Surrogate-model predictions

surrogate r2SCAN+rVV10 run on KTaO₃ (100)/MgMoN₂ (101̄2) finished: work of separation (WoS) = 0.8 J/m²